Surrogate-model predictions

Within estimated HSE06, the Ni_i defect next to a single Ga atom replacing P in zinc-blende InP is found to have a neutral-state association energy of 0.84 eV.